* rhombohedral AlSb3O14P2 [R-3m, No. 166]: ML-r2SCAN high-frequency dielectric constant ε∞ (r2SCAN) 3.04
* P42/mnm SnO2(110) on Pc Ag2ZnSiS4(010), fit 2: ML-r2SCAN+rVV10 with HSE06 band edges valence band offset (film relative to the substrate) -2.22 eV
* monoclinic lanthanum copper scandium oxide La2CuScO6 [P2_1/c, No. 14]: ML-HSE06 electronic contribution to the dielectric constant 5.42
* Sr2Ta2O7(010) [Cmcm] grown on CaMg2Bi2(01-11) [P-3m1], fit 4: ML-r2SCAN+rVV10 with HSE06 band edges valence band offset (film relative to the substrate) -4.74 eV
* orthorhombic PaTl2I4Br2 [Cmmm, No. 65]: ML-r2SCAN+rVV10 CBM effective mass 7.9 m_e
* monoclinic Pr3SiBr5 [C2/m, No. 12]: ML-r2SCAN+rVV10 CBM effective mass 1.01 m_e
* monoclinic barium indium oxide Ba8In6O17 [C2/m, No. 12]: ML-r2SCAN modulus of rigidity 35.0 GPa
* K0.5Ag0.5Ta0.5Nb0.5O3/KNbO3 on SrTiO3(001): an ML model of a dielectric-dependent hybrid + SOC (remark: this method failed a lab check) conduction band offset (second layer relative to the first layer) -0.40 eV